ML-DFT (r2SCAN) predicts that a crystalline VN/a-ZrO$_2$ gate stack, with 4.5 O/nm² at the interface (remark: a learned potential made the glass) has a unrelaxed work of separation of 3.84 J/m².
ML-DFT (r2SCAN) predicts that a crystalline Al$_3$Ru/a-ZrO$_2$ gate stack (remark: a learned potential made the glass) has a unrelaxed work of separation of 2.38 J/m².
ML-DFT (r2SCAN) gives a GaRh/a-Al$_2$O$_3$ gate stack (remark: a learned potential made the glass) a unrelaxed work of separation of 0.89 J/m².
ML-DFT (r2SCAN) gives a Ga$_3$Zr/a-Al$_2$O$_3$ gate stack (remark: a learned potential made the glass) a unrelaxed work of separation of 0.84 J/m².
ML-DFT (r2SCAN) gives crystalline Mo3WN4 on amorphous ZrO2 with 4.5 O/nm² between them (remark: a learned potential made the glass) a unrelaxed work of separation of 3.86 J/m².
ML-DFT (r2SCAN) gives a Hf$_3$Ag/a-SiO$_2$ gate stack (remark: a learned potential made the glass) a unrelaxed work of separation of 1.94 J/m².
ML-DFT (r2SCAN) predicts that a Bi$_3$Ta/a-HfO$_2$ gate stack, with 4.5 O/nm² at the interface (remark: a learned potential made the glass) has a unrelaxed work of separation of 2.03 J/m².
ML-DFT (r2SCAN) gives crystalline Mo3Ta on amorphous Al2O3 (remark: a learned potential made the glass) a unrelaxed work of separation of 2.44 J/m².
ML-DFT (r2SCAN) gives an Y$_3$Ir/a-HfO$_2$ gate stack (remark: a learned potential made the glass) a unrelaxed work of separation of 3.33 J/m².
ML-DFT (r2SCAN) gives a crystalline Sn$_3$TaN$_4$/a-HfO$_2$ gate stack (remark: a learned potential made the glass) a unrelaxed work of separation of 1.14 J/m².
ML-DFT (r2SCAN) predicts that an AlPt/a-SiO$_2$ gate stack (remark: a learned potential made the glass) has a unrelaxed work of separation of 0.71 J/m².
ML-DFT (r2SCAN) gives CaIn on amorphous HfO2 (remark: a learned potential made the glass) a unrelaxed work of separation of 2.50 J/m².